Approximate values from a learned model for possibly hypothetical materials (not first-principles results)

Formula  Space group  Case  Method  ρc_v [MJ/(m³ K)]
BiPtScO6  P42nm  absolute temperature 300 K  ML-r2SCAN  2.6
Sr3La6CuRu3O17  I-42m  absolute temperature 300 K  ML-r2SCAN  2.5
SrTl2O4  P63  at 300 K  ML-r2SCAN  2.2
BaSr5ZrTi4O16  I4/mmm  at 300 K  ML-r2SCAN  2.6